Estimated by a model fitted to DFT

Task: estimate the ML-estimated r²SCAN+rVV10 result for R-3m KHoS2(0001) on P63/mmc InSe(0001).
Answer: work per unit area to separate the interface into two free surfaces 0.23 J m-2

Q: What does ML-estimated r²SCAN+rVV10 give for rock-salt NbN(100)/SmSI(0001) (remark: this method failed a lab check: work of separation)?
A: The work per unit area to separate the interface into two free surfaces is 0.53 J m-2.

Task: estimate the ML-estimated r²SCAN+rVV10 result for TiSi(210)/Pt2Ge(10-10).
Answer: work per unit area to separate the interface into two free surfaces 3.27 J m-2

Task: estimate the ML-estimated r²SCAN+rVV10 result for AlB2(10-12)/ZrS2(0001) (remark: this method failed a lab check: work of separation).
Answer: work per unit area to separate the interface into two free surfaces 0.63 J m-2

Task: estimate the ML-estimated r²SCAN+rVV10 result for BaS3(101)/CaS(100).
Answer: work per unit area to separate the interface into two free surfaces 0.36 J m-2

Task: estimate the ML-estimated r²SCAN+rVV10 result for Ti5Si3(0001)/Ti3Se4(10-10).
Answer: work per unit area to separate the interface into two free surfaces 2.07 J m-2

Q: What does ML-estimated r²SCAN+rVV10 give for ScSb(100)/LaRu2(100)?
A: The work per unit area to separate the interface into two free surfaces is 1.99 J m-2.

Task: estimate the ML-estimated r²SCAN+rVV10 result for TaN(10-10) (P-62m)/Ti3AlN(111).
Answer: work per unit area to separate the interface into two free surfaces 6.04 J m-2

Q: What does ML-estimated r²SCAN+rVV10 give for VB2(10-12)/SrNbO3(101)?
A: The work per unit area to separate the interface into two free surfaces is 3.73 J m-2.

Q: What does ML-estimated r²SCAN+rVV10 give for SiC2N4(110)/MgSe2(110)?
A: The work per unit area to separate the interface into two free surfaces is 0.71 J m-2.

Q: What does ML-estimated r²SCAN+rVV10 give for Ni2Si(101)/Na(110)?
A: The work per unit area to separate the interface into two free surfaces is 1.66 J m-2.

Q: What does ML-estimated r²SCAN+rVV10 give for CaTi2O4(021)/Ta2C(01-11)?
A: The work per unit area to separate the interface into two free surfaces is 3.45 J m-2.

Task: estimate the ML-estimated r²SCAN+rVV10 result for the B-terminated MgB2(0001)/Zn(0001) interface (remark: this method has passed no lab check, and failed one on pairs that react).
Answer: reversible work per unit area to separate the interface into two free surfaces 2.81 J m-2

Q: What does ML-estimated r²SCAN+rVV10 give for MgAl2O4(100)/Ba2NF(10-14)?
A: The work per unit area to separate the interface into two free surfaces is 1.84 J m-2.

Q: What does ML-estimated r²SCAN+rVV10 give for Rh(111)/SrHg(100)?
A: The work per unit area to separate the interface into two free surfaces is 2.82 J m-2.

Task: estimate the ML-estimated r²SCAN+rVV10 result for Fm-3m Cu(100) on Cmc21 Cs2Se3(010) (remark: this method failed a lab check: work of separation).
Answer: work per unit area to separate the interface into two free surfaces 1.15 J m-2